Machine-learning estimates, not calculations

Au(100) on a Sr3P2O8(01-12) substrate by ML-estimated r²SCAN+rVV10 (remark: this method failed a lab check: work of separation) => work of separation 0.68 J/m²
Ti2InN(0001) on a Na(110) substrate by ML-estimated r²SCAN+rVV10 => work of separation 1.65 J/m²
V3Ge(111) on a Pd3Te2(021) substrate by ML-estimated r²SCAN+rVV10 => work of separation 3.57 J/m²
AlN(10-10) on a BaSb2O6(10-11) substrate by ML-estimated r²SCAN+rVV10 => work of separation 2.3 J/m²